Estimates, from a fitted model

ML-estimated highest Γ-point phonon frequency [cm⁻¹]:
NdCo3B4O12 (space group R32, #155) 1326
LiBr0.9Cl0.1 202
SrNi6 298
Er3SiC 457
CdZrF6 632
Lu0.94Er0.06H1.96N0.02 1255
LaTmP2O8 1094
InSb0.06As0.94 221
HfGeS4 428
Ho3Ru4Ge6 (space group C2/m, #12) 287
TmW6Se8 290
Y0.98La0.02As0.994P0.006O4 886
Cu2PbSnSe4 (space group I-4, #82) 213
TiGeO4 859
Tb0.95Ho0.05InO3 630
TbOF 495
SrNbFeRuO6 767
VTe2O9 963
Sm4Ni3Ru3O15 665
SiSTe 559
Li2Eu4C3IO10 1276
CdH4Pb2(ClO2)2 2374
Cs5(PO4)Te 938
Zn0.94Hg0.06In2Te4 (space group I-4, #82) 181